Calculated results with some random noise added

monoclinic ZrO2 (P21/c), Hf on Zr's site next to La on Zr's site by approximate HSE06 (remark: the host may rearrange around Hf_Zr–La_Zr(+1); the host may rearrange around La_Zr(+1)) → reaction energy gain for Hf_Zr(0) + La_Zr(+1) → Hf_Zr–La_Zr(+1) 0.42 eV
HfO2 (Pca21), C_O substitutional defect in the first coordination shell of one Sr atom in place of a host Hf atom by approximate HSE06 → binding energy (positive if they attract) (C_O(+2) + Sr_Hf(-2) → C_O–Sr_Hf(0)) 1.32 eV
GaP (F-43m), interstitial Mo atoms [0], zinc-blende by approximate HSE06 (remark: If the spin changes on the way, to 4 unpaired electrons, the barrier in r2SCAN could be as low as 1.72 eV; If the spin changes on the way, to 4 unpaired electrons, the barrier in HSE06 could be as low as 1.74 eV; If the spin changes on the way, to 2 unpaired electrons, the barrier in r2SCAN in the smaller cell could be as low as 2.10 eV) → kinetic barrier to long-range diffusion (in all three dimensions) 1.77 eV
cubic Sc2O3 (Ia-3), Zr on Sc's site next to interstitial H by approximate HSE06 → binding energy of the +2 complex 0.12 eV
SiC, Sn_Si–V_Si pair [+1], 3C, unpaired electrons: 1 by approximate HSE06 → migration enthalpy (in all three dimensions) 7.63 eV
rutile GeO2, interstitial La atoms with charge +3 by approximate r2SCAN (remark: r2SCAN's barrier changed by -0.31 eV from the smaller supercell to the larger, so it may not be converged in the cell's size; In r2SCAN a form with the displaced host atom further from the guest, or the host further rearranged, lies up to 0.1 eV below the lowest compact form) → migration barrier (in all three dimensions) 2 eV
wurtzite GaN (P63mc), nearest-neighbor pair of Mg replacing a Ga atom and substitutional Ca on the Ga sublattice by approximate HSE06 → thermodynamic 0/-1 level above the valence band 0.63 eV
cubic Y2O3 (Ia-3), complex of one Zr atom in place of a host Y atom and one Si atom in place of a host Y atom at nearest-neighbour separation by approximate HSE06 → ε(+3/+2) referenced to the valence band edge 0.59 eV
α-Al2O3, chlorine replacing an oxygen atom next to germanium on the aluminum site by approximate HSE06 → complex binding energy, Cl_O(+1) + Ge_Al(-2) → Cl_O–Ge_Al(-1) 1.75 eV
zinc-blende InP (F-43m), Zn_In substitution beside Cd in place of one In atom by approximate HSE06 (remark: the host may rearrange around Cd_In–Zn_In(0); Cd_In–Zn_In(-1) may not be converged) → transition level above valence band (0/-1) 0.26 eV
β-Si3N4, nearest-neighbor pair of a hydrogen atom at an interstitial site and a vacancy on the silicon site by approximate HSE06 (remark: v_Si(-4) may not be converged; v_Si can rearrange into a lower defect) → charge-conserving binding energy for v_Si(-4) + H_i(+1) → v_Si–H_i(-3) 4.99 eV
wurtzite ZnO (P63mc), Al on Zn's site next to N on O's site by approximate HSE06 → pair binding energy at total charge 0 1.1 eV